{"compound": "Ba₂Sr₃Zn₂Pd₂Au₂", "space_group": "No. 6", "method": "ML-DFT (r2SCAN)", "lowest plasmon frequency [eV]": 7.5}
{"compound": "BaSr₈Sc₂", "space_group": "No. 12", "method": "ML-DFT (r2SCAN)", "product of electrical resistivity ρ and carrier mean free path λ [×10⁻¹⁶ Ω m²]": 57.1}
{"compound": "Fd-3m YRh2(111) on P63/mmc Ti(10-11)", "method": "ML-r2SCAN+rVV10", "ΔΦ (YRh₂ relative to Ti) [eV]": -0.34}
{"compound": "Se₃Co₇B₂", "space_group": "No. 166", "method": "ML-DFT (r2SCAN)", "product of electrical resistivity ρ and carrier mean free path λ [×10⁻¹⁶ Ω m²]": 36.7}
{"compound": "W₃PdB₃", "space_group": "No. 63", "method": "ML-DFT (r2SCAN)", "product of electrical resistivity ρ and carrier mean free path λ [×10⁻¹⁶ Ω m²]": 15.6}
{"compound": "AcBiOS₂", "space_group": "No. 1", "method": "ML-r2SCAN+rVV10", "gap to the next-higher conduction band [eV]": 0.54}
{"compound": "Sc2ZrO5", "space_group": "I-42d", "method": "ML-hybrid DFT (HSE06)", "volume [Å³/atom]": 12.9}
{"compound": "Cu2InLaSe2S2", "space_group": "C2", "method": "ML-r2SCAN + spin-orbit coupling", "spin-splitting parameter α of the conduction band [eV Å]": 0.1052}
{"compound": "SrCu₂AgF₁₂", "space_group": "No. 87", "method": "ML-DFT (r2SCAN)", "F_vib(50 K) [meV/atom]": 49.6}
{"compound": "GdHf₂N", "space_group": "No. 166", "method": "ML-DFT (r2SCAN)", "interband contribution to ε2 at 1.25 eV": 25.1}
{"compound": "Pd₅Ag₂Te", "space_group": "No. 107", "method": "ML-DFT (r2SCAN)", "product of electrical resistivity ρ and carrier mean free path λ [×10⁻¹⁶ Ω m²]": 17.1}
{"compound": "Cmcm YGe(111) on Fm-3m BaO(100)", "method": "ML-r2SCAN+rVV10", "potential step due to the interface dipole [eV]": 2.54}
{"compound": "Zn₃GaBSe₃O₁₂", "space_group": "No. 8", "method": "ML-DFT (r2SCAN)", "F_vib(1000 K) [meV/atom]": -211}
{"compound": "PdCuP₆", "space_group": "No. 12", "method": "ML-DFT (r2SCAN)", "product of resistivity and electron mean free path along the least favourable axis [×10⁻¹⁶ Ω m²]": 28.5}
{"compound": "InSb3O6", "space_group": "P-1", "method": "ML-hybrid DFT (HSE06)", "density [g cm⁻³]": 5.56}
{"compound": "AcBiSeSF₂", "space_group": "No. 187", "method": "ML-hybrid DFT (HSE06)", "estimated smallest direct gap including spin–orbit coupling (SOC) [eV]": 1.34}
{"compound": "Y₂ZnN", "space_group": "No. 166", "method": "ML-DFT (r2SCAN)", "interband contribution to ε2 at 1.25 eV": 18.9}
{"compound": "In₃Te₃As₉Pd₁₄", "space_group": "No. 164", "method": "ML-r2SCAN+rVV10", "wavelength of the dip in R(λ) [nm]": 499}
{"compound": "Li₂NiZrO₄", "space_group": "No. 119", "method": "ML-r2SCAN+U shifted to the HSE06 gap", "direct-transition absorption onset at α = 1 × 10⁴ cm⁻¹ [eV]": 4.79}
{"compound": "Rh2Zn3Ga2", "space_group": "C2/m", "method": "ML-DFT (r2SCAN)", "R(650 nm) [%]": 49.2}
{"compound": "Y₂Fe₅Si₄", "space_group": "No. 69", "method": "ML-DFT (r2SCAN)", "product of resistivity and electron mean free path along the least favourable axis [×10⁻¹⁶ Ω m²]": 57}
{"compound": "NaLaGe₂O₆", "space_group": "No. 146", "method": "ML-r2SCAN shifted to the HSE06 gap", "refractive index at 589 nm": 1.95}
{"compound": "Y₂ZnIn₈", "space_group": "No. 123", "method": "ML-DFT (r2SCAN)", "C13 [GPa]": 47}
{"compound": "K₂Pd₃S₄", "space_group": "No. 70", "method": "ML-hybrid DFT (HSE06)", "estimated E_gap with SO coupling [eV]": 2.07}